Machine-learning estimates for real and hypothetical materials (not simulated directly).

HfTh3Mg2Au6 (C2/m) by ML-DFT-r2SCAN → electron-phonon resistivity at 300 K 60 uOhm cm
BeCr2C2 (R-3m) by ML-DFT-r2SCAN → electron-phonon resistivity at 300 K 39.8 uOhm cm
Y2Ni2Zn (Immm) by ML-DFT-r2SCAN → electron-phonon resistivity at 300 K 30.7 uOhm cm
SmTiSi (P4/nmm) by ML-DFT-PBEsol → electron-phonon resistivity at 300 K 60 uOhm cm
Cs2Cu5Au5 (P-31m) by ML-DFT-r2SCAN → electron-phonon resistivity at 300 K 15.9 uOhm cm
Hf3TlB (Pm-3m) by ML-PBEsol + spin-orbit coupling → electron-phonon resistivity at 300 K 55 uOhm cm
La2Rh2Zn (P4/mbm) by ML-DFT-r2SCAN → electron-phonon resistivity at 300 K 83 uOhm cm
DyAsSe (Pnma) by ML-DFT-r2SCAN → electron-phonon resistivity at 300 K 54 uOhm cm